{"formula": "lanthanum silicon yttrium titanium oxynitride glass (La0.4Si0.37Y0.17Ti0.06O0.912N0.535)", "xc": "ML-r²SCAN", "remark": "a learned potential made the glass", "predicted gap with tail states [eV]": 2.8}
{"formula": "amorphous Si67Gd33 oxide", "xc": "ML-HSE06", "remark": "a learned potential made the glass", "predicted gap with tail states [eV]": 5.8}
{"formula": "amorphous Ge35Si28Se30Te7", "xc": "ML-HSE06", "remark": "a learned potential made the glass", "predicted gap without tail states [eV]": 1.7}
{"formula": "amorphous Si61Ta33La6 oxide", "xc": "ML-HSE06", "remark": "a learned potential made the glass", "predicted gap with tail states [eV]": 5.2}
{"formula": "Si-La-O glass (cation ratio Si:La = 83:17)", "xc": "ML-HSE06", "remark": "a learned potential made the glass", "predicted gap with tail states [eV]": 5.9}
{"formula": "S0.73Sb0.27 glass", "xc": "ML-r2SCAN+D3", "remark": "a learned potential made the glass", "predicted gap without tail states [eV]": 1.4}
{"formula": "amorphous Si77Al9La9Mg5 oxide", "xc": "ML-r²SCAN", "remark": "a learned potential made the glass", "predicted gap with tail states [eV]": 4.4}
{"formula": "amorphous Si9S7Te43Se41", "xc": "ML-HSE06", "remark": "a learned potential made the glass", "predicted gap without tail states [eV]": 1.6}